{"formula": "GaAs0.25Sb0.75/Zn0.375Cd0.1875Mg0.4375S0.6875Se0.3125 on InP(001)", "xc": "ML-HSE06 + spin-orbit coupling", "remark": "this method failed a lab check", "valence band lineup (first layer measured from the second layer) [eV]": 2.09}
{"formula": "Zn5Ga8Fe", "sg": "I-4", "xc": "ML-r²SCAN", "E_f [eV atom⁻¹]": 0.06}
{"formula": "melt-quenched amorphous Ge26Ga35Te39", "xc": "ML-r²SCAN+D3", "remark": "a learned potential made the glass", "estimated band gap (tail states excluded) [eV]": 1.32}
{"formula": "La2LuSc intermetallic", "sg": "C2/m", "xc": "ML-r²SCAN", "B_0 [GPa]": 33.0}
{"formula": "In3SnO6 (indium tin oxide)", "sg": "R-3", "xc": "ML-r²SCAN", "modulus of rigidity [GPa]": 53}
{"formula": "Ni5Mo7O26 (nickel molybdenum oxide)", "sg": "P2", "xc": "ML-r²SCAN+U", "modulus of rigidity [GPa]": 53}
{"formula": "HfPoO", "sg": "P-1", "xc": "ML-r²SCAN", "remark": "without LO-TO splitting", "highest Γ-point phonon frequency [cm⁻¹]": 583}
{"formula": "Al2SbS5F", "sg": "Pnma", "case": "(310) slab", "xc": "ML-r²SCAN", "surface energy [J m-2]": 0.32}
{"formula": "amorphous P87Na13 oxynitride with 32% N", "xc": "ML-r²SCAN+rVV10", "remark": "a learned potential made the glass", "mass per unit volume [g/cm³]": 2.70}
{"formula": "P42/mnm MoO2(001) on P-3m1 Ag2F(10-10)", "xc": "ML-r²SCAN+rVV10", "remark": "this method failed a lab check", "interfacial work of separation [J m-2]": 1.68}
{"formula": "Rh3CuN", "sg": "Pm-3m", "xc": "ML-PBEsol", "electrical resistivity at 300 K [μΩ-cm]": 31.0}
{"formula": "Sr2MgGe3 (strontium magnesium germanide)", "sg": "Pnma", "case": "(100) slab", "xc": "an ML model of the study of adsorption in HSE06+D4 (starting from r²SCAN's structures)", "ΔE_ads(CO) at the HSE06-D4 level [eV]": -0.83}